Estimated by a model fitted to DFT

| Compound | Functional | Remark | Work of separation [J m⁻²] |
|---|---|---|---|
| Cu(111)/Sb(01-15) | ML-estimated r²SCAN+rVV10 | - | 1.46 |
| Ru5Si3(100)/SrHg(111) | ML-estimated r²SCAN+rVV10 | - | 2.41 |
| Pnma IrGe(001) on Fd-3m LaNi2(111) | ML-estimated r²SCAN+rVV10 | - | 3.16 |
| Nb(110) on LiNbO3(11−20) (lithium niobate structure) | ML-estimated r²SCAN+rVV10 | this method failed a lab check: a work of adhesion's change between two substrates | 2.47 |
| P6/mmm HfB2(10-11) on Fd-3m ZrMo2(110) | ML-estimated r²SCAN+rVV10 | - | 4.53 |
| Nb3Al2C(100)/Nb3Ge(100) | ML-estimated r²SCAN+rVV10 | - | 4.63 |
| Pnnm NiSb2(101) on I41/amd TbPO4(110) | ML-estimated r²SCAN+rVV10 | this method failed a lab check: work of separation | 0.36 |
| K2PdCl6(110)/CaO2(001) | ML-estimated r²SCAN+rVV10 | - | 0.28 |
| α-W(110)/SnSe(010) [Cmcm] | ML-estimated r²SCAN+rVV10 | this method failed a lab check: work of separation | 1.88 |
| Ta2Si(112)/HfIr3(111) | ML-estimated r²SCAN+rVV10 | - | 5.13 |
| Bi(0001) on Al-ended Ta2AlC(0001) (211 MAX structure) | ML-estimated r²SCAN+rVV10 | this method has passed no lab check, and failed one on pairs that react | 1.04 |
| Pd(111)/HfSe2(0001) | ML-estimated r²SCAN+rVV10 | this method failed a lab check: work of separation | 1.17 |
| CuAu(110)/cubic HfO2(111) | ML-estimated r²SCAN+rVV10 | this method failed a lab check: work of separation | 0.87 |
| PaN(100)/K2PtS2(001) | ML-estimated r²SCAN+rVV10 | this method failed a lab check: work of separation | 0.83 |
| P63/mmc Ta2GaC(0001) on Immm Rb2PtS2(011) | ML-estimated r²SCAN+rVV10 | this method failed a lab check: work of separation | 0.58 |
| ScAl3(111)/trigonal La2O3(0001) | ML-estimated r²SCAN+rVV10 | this method failed a lab check: work of separation | 1.2 |